Estimated by a model fitted to DFT

Compound; Functional; Remark; W_sep [J m⁻²]
film of F4̄3m beryllium selenide (110) on Pna2₁ lithium triborate (100); estimated r²SCAN+rVV10; -; 1
film of I4₁md tantalum phosphide (103) on P6₃/mmc lutetium(101̄0); estimated r²SCAN+rVV10; -; 3.45
film of Fm3̄m tantalum nitride (100) on Pm3̄m Ti₃InN(111); estimated r²SCAN+rVV10; -; 3.21
film of I4/mcm Cr₅B₃(101) on P2₁/m zirconium triselenide (001); estimated r²SCAN+rVV10; this method failed a lab check: work of separation; 2.4
Re(0001) on Ca-ended CaSnO3(010) (orthorhombic perovskite structure); estimated r²SCAN+rVV10; this method failed a lab check: a work of adhesion's change between two substrates; 1.3
Pnnm NiSb2(010) on P3221 SiO2(10-10); estimated r²SCAN+rVV10; this method failed a lab check: work of separation; 1.58
film of P3̄m1 calcium iodide (0001) on Pn3̄m cuprous oxide (111); estimated r²SCAN+rVV10; -; 0.31
film of Pm3̄m ZrIr₃(111) on P6₃/mmc zinc(0001); estimated r²SCAN+rVV10; -; 3.09